Approximate values: calculated results with some random noise added.

Evaluating the migration barrier within the (0 0 1) plane for Au hopping between interstitial positions in wurtzite gallium mononitride (P6_3mc, #186, q=+1) with approximate DFT-HSE06 gives 1.20 eV.
Here the ΔE_seg (bulk reference) for substitutional Se on Si site 1 of plane 2, with 4 Si nearest neighbors, in sample 1 of an amorphous Ti0.33Si0.67 contact to Si is given by approximate r2SCAN (VASP, relaxed) as -1.1 eV.
Within approximate r2SCAN+rVV10 with HSE06 band edges, the valence band offset of InSe with respect to In2Se3-oct for In2Se3-oct on InSe (remark: this method failed a lab check: barrier for holes) comes to 0.61 eV.
The approximate DFT-r2SCAN segregation energy from bulk In0.5Al0.5As for Cd in place of Al, Ga or In at the interface of In0.5Al0.5As on In0.5Ga0.5As(001) (1.44×10¹⁴ per cm²) is -0.09 eV.
The dopant segregation energy (interface minus Si bulk) that approximate DFT-HSE06 assigns to Be in place of Ge or Si at the interface of Si on Si0.75Ge0.25(001) (1.66×10¹⁴ per cm²) (remark: the alloy is an ordered stand-in) is about -0.24 eV.
